Estimates, from a fitted model

Columns: ML-estimated band gap [electron volts]; ML-estimated modulus of compression [GPa]
PS5: 2.54 10.2
ordered Mg<sub>0.25</sub>Cd<sub>0.75</sub>S [P6<sub>3</sub>mc]: 2.99 60
ZnSb<sub>1.5</sub>Bi<sub>0.5</sub>MoO<sub>7</sub>: 3.08 52
CuMg(CO3)2: 3.19 103
Pd<sub>10</sub>Si<sub>16</sub>(Al<sub>2</sub>O<sub>17</sub>)<sub>3</sub>: 2.90 92
Cu<sub>2</sub>GeS<sub>1.96</sub>O<sub>1.04</sub>: 1.77 75
Cs<sub>2</sub>Sn<sub>0.82</sub>In<sub>0.18</sub>I<sub>5.89</sub>: 1.22 10.4
Sr0.96La0.04TiO3: 3.22 169
GdCd<sub>4</sub>B<sub>3</sub>S<sub>10</sub>: 2.72 47.4
As0.6Sb1.4S3 [Pnma]: 1.75 24.9
HgGa<sub>2</sub>Te<sub>4</sub>: 1.30 32.2
Ba<sub>2</sub>YGaS<sub>5</sub>: 3.12 50.1
B<sub>2</sub>CaCl<sub>2</sub>O<sub>3</sub>: 7.24 47.0
CsNdSiSe<sub>4</sub>: 2.75 21.5
Cu<sub>1.932</sub>Li<sub>0.168</sub>Zn<sub>1.04</sub>Ge<sub>0.48</sub>Si<sub>0.48</sub>Se<sub>4</sub>: 1.62 67
Sr<sub>6</sub>Gd<sub>2</sub>Ti<sub>4</sub>O<sub>17</sub>: 3.68 145